# Output of a DFT surrogate (not first-principles results)

[ML-DFT (r2SCAN)] PdPtCuAu (space group P4mm): E_form = -0.10 eV per atom